Approximate values from a learned model for possibly hypothetical materials (not simulated directly):

At the ML-HSE level, monoclinic C7H5ClO3 in P21/c shows a high-frequency dielectric constant ε∞ of 2.98.

At the ML-r²SCAN level, orthorhombic Al16MgPd18Pt3 in Cmmm shows an ωp of 6.08 eV.

According to ML-r2SCAN+rVV10, rhombohedral BaBrNSr in R-3m has a formation enthalpy of -1.55 eV/atom.

According to ML-HSE06 with spin–orbit coupling, the junction between GaAs and Al0.6875Ga0.3125As0.125P0.875, coherently strained to (001)-oriented In0.125Al0.875As (remark: this method failed a lab check) has a CBM of Al0.6875Ga0.3125As0.125P0.875 relative to GaAs of -0.06 eV.

At the ML-r2SCAN+rVV10 level, non-crystalline Hf20.3Zn19.5O60.2 (remark: a learned potential made the glass) shows an E-modulus of 120 GPa.

At the ML-r2SCAN+rVV10 level, non-crystalline Al30.77Si6.92Hf0.77O61.54 (remark: a learned potential made the glass) shows a material density of 3.18 g/cc.

According to ML-r²SCAN, non-crystalline Si22.4B8.5Al4.6O64.5 (remark: a learned potential made the glass) has an ε(0) of 3.96.

At the ML-r²SCAN level, the Na/β-Ga2O3(100) interface shows an interfacial energy of -2.30 J/m^2.

At the ML-r²SCAN level, Nd2FeNb3O12 in P4/mmm shows a G-modulus of 82 GPa.

At the ML-r2SCAN+rVV10 level, non-crystalline Zn26.9Pb14.6Ge5.7O52.8 (remark: a learned potential made the glass) shows a per-atom formation energy of -1.57 eV/atom.

According to ML-GW (G0W0@r2SCAN), orthorhombic GaIn3S6 in Cmc21 has a predicted electronic band gap of 2.43 eV.

At the ML-r²SCAN level, paired Na-on-V and V-on-Na antisites in monoclinic Na3S8V4 in Cm (charge: 0) shows a formation energy of a close antisite pair of 1.30 eV.